Machine-learning estimates, not calculations

ZrO$_{2}$ (space group P4$_{2}$/nmc, #137), Co$_\text{i}$ migration, tetragonal, 1+ charge state by ML-predicted r²SCAN -> migration barrier 2.04 eV